Estimated by a model fitted to DFT

cubic boron nitride, carbon-copper pair (C_B–Cu_i) by ML-DFT-HSE06 (remark: shallow levels aren't counted) → (+/0) charge transition level below the CBM 2.43 eV
alpha-aluminum(III) oxide (space group R-3c), germanium-tellurium pair (Ge_Al–Te_O) by estimated DFT-HSE06 (remark: shallow levels aren't counted) → (+/-) charge transition level below the CBM 2.6 eV
tungstenite (tungsten(IV) sulfide) (space group P6_3/mmc), silicon-potassium pair (Si_S–K_i) by estimated DFT-HSE06 (remark: shallow levels aren't counted) → (0/-) charge transition level below the CBM 0.75 eV
wurtzite GaN (space group P63mc), C on N's site next to Na on Ga's site by surrogate DFT-HSE06 (remark: shallow levels aren't counted) → (+/-) charge transition level below the CBM 1.87 eV
CuAu-I ordered InGaAs2, strontium-zinc pair (Sr_In–Zn_Ga), chemically ordered alloy by ML-estimated DFT-HSE06 (remark: shallow levels aren't counted) → (0/-) charge transition level below the CBM 0.56 eV
baddeleyite (zirconium(IV) oxide), calcium-sodium pair (Ca_Zr–Na_Zr) by ML-DFT-HSE06 (remark: shallow levels aren't counted) → (3-/5-) charge transition level below the CBM 2.86 eV
rhombohedral perovskite lanthanum aluminium oxide, silver-silicon pair (Ag_La–Si_Al) by estimated DFT-HSE06 (remark: shallow levels aren't counted) → (+/0) charge transition level below the CBM 4.72 eV
hafnium zirconate (space group Pc), manganese-vacancy pair (Mn_Hf–V_Hf), chemically ordered alloy by ML-predicted DFT-HSE06 (remark: shallow levels aren't counted) → (5-/6-) charge transition level below the CBM 2.02 eV
hafnium(IV) oxide (space group Pca2_1), arsenic-magnesium pair (As_O–Mg_Hf) by estimated DFT-HSE06 (remark: shallow levels aren't counted) → (+/-) charge transition level below the CBM 3.28 eV
wurtzite ZnO (space group P63mc), Cl on O's site next to interstitial Zn by ML-DFT-HSE06 (remark: shallow levels aren't counted) → (3+/+) charge transition level below the CBM 0.22 eV
alpha-quartz silicon(IV) oxide (space group P3_221), nitrogen-yttrium pair (N_O–Y_Si) by surrogate DFT-HSE06 (remark: shallow levels aren't counted) → (-/2-) charge transition level below the CBM 2.45 eV
4H-carborundum, hafnium-titanium pair (Hf_Si–Ti_Si) by surrogate DFT-HSE06 (remark: shallow levels aren't counted) → (0/-) charge transition level below the CBM 0.24 eV
beta-Ga2O3 (space group C2/m), interstitial Ga next to interstitial Ga by surrogate DFT-HSE06 (remark: shallow levels aren't counted) → (2+/0) charge transition level below the CBM 0.16 eV
zinc-blende ZnS (space group F-43m), Mo on Zn's site next to a vacancy of S by surrogate DFT-HSE06 (remark: shallow levels aren't counted) → (+/0) charge transition level below the CBM 1.68 eV
C (space group Fd-3m), Al on C's site next to interstitial Cu by ML-DFT-HSE06 (remark: shallow levels aren't counted) → (0/-) charge transition level below the CBM 0.53 eV
cubic yttrium sesquioxide, chlorine-silicon pair (Cl_O–Si_Y) by estimated DFT-HSE06 (remark: shallow levels aren't counted) → (4+/2+) charge transition level below the CBM 5.35 eV
2H-tungsten(IV) selenide, aluminum-molybdenum pair (Al_W–Mo_W) by ML-predicted DFT-HSE06 (remark: shallow levels aren't counted) → (2-/3-) charge transition level below the CBM 0.42 eV
sinoite (disilicon dinitride oxide), strontium-yttrium pair (Sr_Si–Y_Si) by estimated DFT-HSE06 (remark: shallow levels aren't counted) → (2-/3-) charge transition level below the CBM 3.09 eV
cassiterite (tin(IV) oxide), sulfur-strontium pair (S_O–Sr_Sn) by surrogate DFT-HSE06 (remark: shallow levels aren't counted) → (4+/2+) charge transition level below the CBM 1.62 eV
ZnTe (space group F-43m), P on Zn's site next to interstitial O by ML-estimated DFT-HSE06 (remark: shallow levels aren't counted) → (+/-) charge transition level below the CBM 1.02 eV
hexagonal lanthanum sesquioxide, arsenic-nitrogen pair (As_La–N_O) by ML-predicted DFT-HSE06 (remark: shallow levels aren't counted) → (4+/+) charge transition level below the CBM 3.42 eV